Surrogate-model predictions (not simulated directly).

| Crystal | Space group | Case | Functional | Remark | Result |
|---|---|---|---|---|---|
| amorphous Si64Sr36 oxynitride with 21% N | - | - | an ML model of a learned potential | - | density 3.34 g/cm³ |
| Pd₄V₅Ta₄ | No. 12 | - | ML-r²SCAN | - | estimated band gap 0.00 eV |
| cubic double perovskite barium yttrium tantalate | - | - | ML-r²SCAN | - | electron effective mass 0.67 m_e |
| Bi4CaS7 | P-3m1 | - | ML-HSE | - | estimated band gap 1.52 eV |
| melt-quenched amorphous As₃S | - | - | ML-HSE | a learned potential made the glass | estimated gap without tail states 1.95 eV |
| KTa₀.₂₅Sb₀.₇₅O₃/AgNbO₃ heterojunction (substrate: GdScO₃(001)) | - | - | an ML model of a dielectric-dependent hybrid with spin–orbit coupling | this method failed a lab check | hole barrier from the first layer into the second -1.26 eV |
| amorphous Al68Si32 oxynitride with 39% N | - | - | ML-r2SCAN+rVV10 | a learned potential made the glass | Young's modulus 179 GPa |
| URhTlSe₃(1 3 0) surface | No. 63 | - | ML-r²SCAN | - | surface energy 0.38 J/m2 |
| RbFrS | No. 62 | - | ML-HSE | - | estimated band gap 2.85 eV |
| MgVB4 | P-421m | - | ML-r²SCAN | - | estimated band gap 0.00 eV |
| Tl(0001) coating on fluorite-type PbF₂(110) | - | - | ML-r2SCAN+rVV10 | this method failed a lab check | work of separation 0.33 J/m² |
| IrCa₃O₆(1 0 1̄) surface | No. 14 | from the bulk band edges | ML-r²SCAN | - | ionization potential 5.70 eV |